ML-r2SCAN shifted to the HSE06 gap gives La2O3 (space group P21/m, monoclinic) a birefringence at 589 nm of 0.039.
ML-r2SCAN+U shifted to the HSE06 gap predicts that CoAlTeO6 (space group C2/c) has a birefringence at 589 nm of 0.195.
ML-r2SCAN shifted to the HSE06 gap gives RbDyMo2O8 (space group Pbcn, orthorhombic) a birefringence at 589 nm of 0.027.
ML-r2SCAN shifted to the HSE06 gap predicts that Ba2CaMo2O10 (space group I-4m2, tetragonal) has a birefringence at 589 nm of 0.051.